Crystal & Symmetry & System & Theory & Remark & Result \\
\hline
Ga2O3 & R-3 & Ga–O antisite pair, charge: 0 & ML-r2SCAN & - & energy to exchange two nearby atoms 10.8 eV \\
amorphous Hf74Y26 oxide & - & - & ML-r2SCAN & a learned potential made the glass & static dielectric constant 19 \\
Fd-3m TiW(100) [bcc (100)] on P41212 SiO2(101), fit 2 & - & - & ML-r2SCAN+rVV10 & this method failed a lab check & work of separation 2.9 J/m² \\
tin dioxide (100) on zinc indium selenide (100) & - & - & ML-r2SCAN+rVV10 & this method failed a lab check & work of separation 0.7 J/m² \\